# ML estimates for real and hypothetical materials (not calculations)

| formula | symmetry | case | method | remark | result |
|---|---|---|---|---|---|
| Fm-3m SrTe(100) on P4/nmm ThOSe(001), fit 2 | - | - | ML-r2SCAN+rVV10 | this method failed a lab check | separation work 0.45 J/m2 |
| orthorhombic Bi<sub>2</sub>GeO<sub>5</sub>(100) on top of monoclinic Ta<sub>2</sub>O<sub>5</sub>(100) | - | - | ML-r2SCAN+rVV10 with HSE06 band edges | - | valence band step from Ta<sub>2</sub>O<sub>5</sub> to Bi<sub>2</sub>GeO<sub>5</sub> 0.08 eV |
| rhombohedral Sr<sub>3</sub>P<sub>2</sub>O<sub>8</sub>(01-15) on top of monoclinic ScNbO<sub>4</sub>(010) | - | - | ML-r2SCAN+rVV10 with HSE06 band edges | - | valence band step from ScNbO<sub>4</sub> to Sr<sub>3</sub>P<sub>2</sub>O<sub>8</sub> -0.30 eV |
| tetragonal Cr-Co-Zn compound Cr<sub>2</sub>CoZn<sub>2</sub> | P4/mbm | point defect V<sub>Cr</sub>[0], in the chromium-rich limit | ML-r²SCAN | - | formation enthalpy 1.02 eV |